Machine-learning estimates, not calculations

{"compound": "cubic indium oxide", "system": "V_O–Cl_i complex", "method": "ML-estimated HSE06", "binding energy Eb (EF at midgap, isolated defects minus complex) [eV]": -0.42}
{"compound": "sphalerite (zinc sulfide)", "system": "Be_Zn–Zr_Zn complex", "method": "surrogate HSE06", "remark": "shallow levels aren't counted", "transition level ε(+2/+1) measured from the VBM [eV]": 2.28}
{"compound": "cubic yttrium oxide", "system": "F_O–S_O complex", "method": "surrogate HSE06", "remark": "shallow levels aren't counted", "transition level ε(+3/+1) measured from the VBM [eV]": 1.46}
{"compound": "theta-Al2O3", "space_group": "C2/m", "system": "interstitial C next to interstitial Mn", "method": "ML-estimated HSE06", "remark": "shallow levels aren't counted", "transition level ε(0/-1) measured down from the CBM [eV]": 1.8}
{"compound": "low quartz (silica)", "system": "As_Si–Cu_i complex", "method": "surrogate HSE06", "remark": "shallow levels aren't counted", "transition level ε(0/-2) measured from the VBM [eV]": 6.82}
{"compound": "carbon (C)", "space_group": "Fd-3m", "system": "F_i–Na_i complex", "method": "ML-estimated HSE06", "binding energy Eb (neutral pair from neutral constituents, isolated defects minus complex) [eV]": 6.93}
{"compound": "β-silicon nitride", "system": "Nb_Si–P_Si complex", "method": "ML-predicted HSE06", "binding energy Eb (neutral pair from neutral constituents, isolated defects minus complex) [eV]": 1.84}
{"compound": "InGaZnO4", "space_group": "P2/m", "system": "Ba on Ga's site next to Mg on Zn's site, an ordered alloy", "method": "ML-predicted HSE06", "binding energy Eb (neutral pair from neutral constituents, isolated defects minus complex) [eV]": 0.09}
{"compound": "MgO", "space_group": "Fm-3m", "system": "Hf on Mg's site next to Zn on Mg's site", "method": "estimated HSE06", "binding energy Eb (neutral pair from neutral constituents, isolated defects minus complex) [eV]": 0.49}
{"compound": "zinc-blende CdTe", "space_group": "F-43m", "system": "B on Cd's site next to Li on Cd's site", "method": "estimated HSE06", "binding energy Eb (B_Cd^• + Li_Cd′ → (B_Cd–Li_Cd)^×, isolated defects minus complex) [eV]": 0.34}
{"compound": "SrTiO3", "space_group": "I4/mcm", "system": "Ge migration by the interstitial mechanism, tetragonal, charge 0", "method": "ML-r2SCAN", "migration barrier [eV]": 1.05}
{"compound": "zincblende gallium phosphide", "space_group": "F-43m", "system": "Ag_Ga–Cr_i complex", "method": "surrogate HSE06", "binding energy Eb (Ag_Ga′ + Cr_i^• → (Ag_Ga–Cr_i)^×, isolated defects minus complex) [eV]": 1.41}
{"compound": "ZB indium phosphide", "system": "As_P–V_In complex", "method": "estimated HSE06", "binding energy Eb (EF at the CBM, isolated defects minus complex) [eV]": 0.27}
{"compound": "silicon-I", "system": "Co_i–Mn_i complex", "method": "surrogate HSE06", "remark": "shallow levels aren't counted", "transition level ε(+2/+1) measured down from the CBM [eV]": 0.58}
{"compound": "2H-tungsten diselenide", "system": "In_W–Ta_W complex", "method": "estimated HSE06", "binding energy Eb (In_W′′ + Ta_W′ → (In_W–Ta_W)′′′, isolated defects minus complex) [eV]": -0.91}
{"compound": "cubic scandium oxide", "system": "W_Sc–N_i complex", "method": "surrogate HSE06", "binding energy Eb (neutral pair from neutral constituents, isolated defects minus complex) [eV]": 3.37}
{"compound": "hafnon (hafnium silicate)", "system": "Na_Hf–P_Si complex", "method": "ML-HSE06", "binding energy Eb (Na_Hf^• + P_Si^• → (Na_Hf–P_Si)^••, isolated defects minus complex) [eV]": -0.08}
{"compound": "polar orthorhombic hafnium oxide", "system": "interstitial Fe diffusion, q=+3", "method": "ML-estimated HSE06", "migration barrier [eV]": 2.98}
{"compound": "β-silicon carbide", "system": "Bi_Si–Ni_i complex", "method": "estimated HSE06", "binding energy Eb (neutral pair from neutral constituents, isolated defects minus complex) [eV]": 0.06}
{"compound": "HfZrO4", "space_group": "Pc", "system": "Si on O's site next to interstitial Na, an ordered alloy", "method": "ML-estimated HSE06", "remark": "shallow levels aren't counted", "transition level ε(-1/-3) measured from the VBM [eV]": 5.43}
{"compound": "CaF2", "space_group": "Fm-3m", "system": "Hf on Ca's site next to interstitial Cu", "method": "ML-estimated HSE06", "binding energy Eb (neutral pair from neutral constituents, isolated defects minus complex) [eV]": 1.79}
{"compound": "h-boron nitride", "system": "Lu_B–V_B complex", "method": "estimated HSE06", "binding energy Eb (EF at the CBM, isolated defects minus complex) [eV]": 2.17}
{"compound": "GaAs", "space_group": "F-43m", "system": "I migration by the interstitial mechanism, zinc-blende, charge -1", "method": "ML-r2SCAN", "migration barrier [eV]": 0.94}
{"compound": "monoclinic zirconia", "space_group": "P2_1/c", "system": "Sc_Zr–O_i complex", "method": "surrogate HSE06", "binding energy Eb (Sc_Zr′ + O_i^•• → (Sc_Zr–O_i)^•, isolated defects minus complex) [eV]": 0.83}
{"compound": "wurtzite gallium nitride", "system": "interstitial S diffusion, q=+2", "method": "ML-predicted r2SCAN", "migration barrier [eV]": 1.3}
{"compound": "anatase titanium dioxide", "system": "K substituting for Ti neighboring a Ti-site vacancy", "method": "ML-predicted HSE06", "binding energy Eb (K_Ti′′′ + V_Ti′′′′ → (K_Ti–V_Ti)′′′′′′′, isolated defects minus complex) [eV]": -0.46}
{"compound": "wurtzite beryllium oxide", "space_group": "P6_3mc", "system": "B_Be–Ga_O complex", "method": "ML-estimated HSE06", "binding energy Eb (neutral pair from neutral constituents, isolated defects minus complex) [eV]": 6.63}
{"compound": "cubic BAs", "space_group": "F-43m", "system": "C on B's site next to Mg on B's site", "method": "surrogate HSE06", "binding energy Eb (EF at the CBM, isolated defects minus complex) [eV]": 0.25}
{"compound": "germanium-I", "system": "H_i–Mn_i complex", "method": "estimated HSE06", "remark": "shallow levels aren't counted", "transition level ε(+1/0) measured from the VBM [eV]": 0.28}
{"compound": "B4 zinc oxide", "system": "Ga_O–Sn_Zn complex", "method": "ML-estimated HSE06", "binding energy Eb (Ga_O′ + Sn_Zn^•• → (Ga_O–Sn_Zn)^•, isolated defects minus complex) [eV]": 1.88}
{"compound": "Cu2O", "space_group": "Pn-3m", "system": "Cl on O's site next to interstitial N", "method": "ML-predicted HSE06", "remark": "shallow levels aren't counted", "transition level ε(0/-2) measured from the VBM [eV]": 1.92}
{"compound": "B3 aluminum arsenide", "system": "F_As–Li_i complex", "method": "ML-HSE06", "binding energy Eb (F_As^× + Li_i^• → (F_As–Li_i)^•, isolated defects minus complex) [eV]": 0.57}